Within ML-r²SCAN+rVV10, the (001) surface of La2TeO6 in P21/c is found to have an ionization energy of 5.68 eV. A (112) slab of tetragonal ordered Na0.4Li1.6O in I4/mmm was studied in ML-DFT (r2SCAN), where its ionization energy equals 3.20 eV. Within ML-DFT (r2SCAN), a (112) slab of monoclinic AgNb3O5F6 in C2/c is found to have an ionization energy of 7.33 eV. Within ML-DFT (r2SCAN), a (10-2) slab of monoclinic Co6MgScAl3SnO12 in C2 is found to have an ionization energy of 4.15 eV. Within ML-DFT (r2SCAN), a (103) slab of tetragonal AgSrSnTaO6 in P4/nmm is found to have an ionization energy of 5.56 eV. Within ML-DFT (r2SCAN), a (0001) slab of trigonal RaMgMn2O6 in P-31m is found to have an ionization energy of 2.65 eV. Within ML-DFT (r2SCAN), the (001) surface of PdGe11O24 in P-1 is found to have an ionization energy of 7.60 eV. A (102) slab of tetragonal AgBe2GaTe4 in I-42m was studied in ML-r²SCAN+rVV10, where its ionization energy equals 5.36 eV.